A machine-learned model estimated all of the following values to approximate the stated functional; they are not calculations or measurements. Some random noise has been added.

Here the capture energy (drop in energy on adding one neutral interstitial to the neutral cluster) for the complex formed when an extra Al atom between lattice sites joins a monovacancy with one Se substituted in its first shell in germanium is given by ML-HSE06 as 4.43 eV.
If you need the binding energy (energy released when two neutral defects form a neutral pair) for germanium containing the Pt_Ge substitutional defect and interstitial Ag as nearest neighbours, ML-HSE06 gives 1.31 eV.
Question: For the Zr interstitial as a nearest neighbour of one Mn atom in place of a host Si atom in silicon (remark: all defects neutral), what is the defect-pair binding energy in ML-HSE06? Answer: 2.3 eV.
For a substitutional Ga atom at the interface between La2Ni3 and Si(001) (remark: an idealized interface), the ML-r2SCAN dopant segregation energy (best interface site relative to the semiconductor interior, negative if the interface is preferred) is -0.8 eV.
Turning to the Cu-on-Y substitution in the first coordination shell of Zr on the Y sublattice in Y2O3, the ML-HSE06 pair dissociation energy (energy needed to split the neutral pair into isolated neutral defects) amounts to about 3.7 eV.
Note on Au(111) on YOF(0001) (rhombohedral oxyfluoride structure) with F at 3/4 monolayer coverage trapped beneath the film (remark: not checked against measurements): film-substrate work of separation (including relaxation, with the impurity remaining on the surface where it is more stable) with ML-r2SCAN is about 0.9 J/m².
Note on Nb occupying one Cd site with substitutional Bi on the Te site as its nearest neighbour in CdTe (F-43m): neutral complex binding energy with ML-HSE06 is about 2.2 eV.
The work of separation (relaxed separated slabs minus the joined interface, per unit area, with the impurity on its preferred side) that ML-r2SCAN assigns to Ag(111) on rutile-type OsO2(101) with 5.1 atoms of Al per square nanometre where the two meet (remark: not checked against measurements) is 1.1 J/m2.
Method: ML-HSE06; property: binding energy (neutral pair relative to its separate neutral parts, positive if bound); structure: the V_B defect next to Ta on the B sublattice in BN (F-43m); value: 6.1 eV.
Entry for the first-neighbour pair formed by a single O vacancy and Ga substituting for La in La2O3 (P-3m1): ML-HSE06 pair binding energy (neutral charge states, negative if unbound) = 0.52 eV.
In the case of Si containing the Hf_i defect attached to the In3V complex (remark: all defects neutral), the interstitial trapping energy from ML-HSE06 is 1.8 eV.
When an extra Ta atom between lattice sites at the boundary between Si(001) and a film of Rh2Sb (remark: an idealized interface) is treated with ML-r2SCAN, the interfacial dopant segregation energy is -2.47 eV.
